Rough figures, taken from calculations and perturbed at random

Formula  Symmetry  Case  Functional  Remark  Result
InGaZnO4  P2/m  In vacancy beside Hf at an In site, an ordered alloy  approximate HSE06  Hf_In–v_In can rearrange into a lower defect  binding energy at E_F = the conduction band's bottom 1.52 eV
4H-SiC  P63mc  nearest-neighbour pair of the C vacancy and a vacancy left by a missing C atom  approximate HSE06  -  Fermi-level-dependent binding energy at mid-gap 1.09 eV